Formula; Method; Remark; Effective work function [eV]
crystalline Cr₃W on an a-SiO₂ substrate; ML-r²SCAN; "a learned potential made the glass; this method failed a lab check"; 4.2
CuTa on an a-HfO₂ substrate, with 4.5 interfacial O atoms per nm²; ML-r²SCAN; "a learned potential made the glass; this method failed a lab check"; 4.3
AuFe on an a-ZrO₂ substrate; ML-r²SCAN; "a learned potential made the glass; this method failed a lab check"; 4.6
Al₃Re on an a-Al₂O₃ substrate; ML-r²SCAN; "a learned potential made the glass; this method failed a lab check"; 3.7
BaNb on an a-SiO₂ substrate; ML-r²SCAN; "a learned potential made the glass; this method failed a lab check"; 2.8
Ru₃Zr on an a-SiO₂ substrate; ML-r²SCAN; "a learned potential made the glass; this method failed a lab check"; 4.1
crystalline IrNb on an a-Al₂O₃ substrate, with 2 interfacial O atoms per nm²; ML-r²SCAN; "a learned potential made the glass; this method failed a lab check"; 4.5
SiW on amorphous ZrO2; ML-r²SCAN; "a learned potential made the glass; this method failed a lab check"; 4.0
crystalline YN on an a-Al₂O₃ substrate; ML-r²SCAN; "a learned potential made the glass; this method failed a lab check"; 3.7
Hf₃Tl on an a-HfO₂ substrate; ML-r²SCAN; "a learned potential made the glass; this method failed a lab check"; 3.5
largely disordered NbPt on an a-ZrO₂ substrate; ML-r²SCAN; "a learned potential made the glass; this method failed a lab check"; 4.0
crystalline SbTi on an a-ZrO₂ substrate; ML-r²SCAN; "a learned potential made the glass; this method failed a lab check"; 3.9